Estimated by a model fitted to DFT

ML-estimated HSE06 predicts that a F–Cd defect pair (F_i–Cd_Hf) in baddeleyite-type HfO2 (remark: shallow levels aren't counted) has an acceptor ionization energy (-/0) of 0.88 eV.

ML-HSE06 predicts that a Ga–As defect pair (Ga_Al–As_Al) in alpha-Al2O3 (No. 167) (remark: shallow levels aren't counted) has a transition level ε(4-/2-) measured from the VBM of 7.81 eV.